README: all listed values are machine-learned estimates of what the stated method would give and should not be cited as calculations or measurements. Some random noise has been added.

System: an interstitial Zn atom paired with substitutional Fe in diamond-cubic Ge; functional: surrogate HSE06 hybrid DFT; association energy (positive if bound) for neutral defects: 1.96 eV.
The value we adopt for the surrogate r2SCAN+rVV10 relaxed work of separation (impurity left on the energetically preferred surface) of Cu(001) on N-terminated tungsten carbide-structured TaN(0001) with an amount of B equivalent to 0.12 ML between them (remark: this method has passed no lab check, and failed one on pairs that react) is 2.6 J m⁻².
With the surrogate HSE06 hybrid DFT functional, the binding energy Eb (neutral pair from neutral constituents, positive if bound) for a complex of a ruthenium interstitial and a ruthenium-on-aluminum substitution (Ru_i–Ru_Al) in θ-Al2O3 (C2/m, #12) works out to 1.7 eV.
The entry for interstitial Na next to interstitial vanadium in bixbyite In2O3 (Ia-3) records the surrogate HSE06 hybrid DFT binding energy (positive if they attract) (between neutral defects) as about 0.39 eV.
With surrogate HSE06 hybrid DFT, the binding energy (positive if they attract) (between neutral defects) for the beryllium–platinum complex (BeZr–PtSi) in zircon-type ZrSiO4 is about 2.17 eV.
The surrogate HSE06 hybrid DFT value of the pair binding energy (energy released on pairing) for neutral defects for the Ge–Ni complex (Ge(B)–Niᵢ) in h-BN (P6₃/mmc, No. 194) is 2.10 eV.
